Formula, Functional, Remark, Total dielectric constant (electronic + ionic)
amorphous As29Ge9Te62, ML-r²SCAN, a learned potential made the glass, 24.5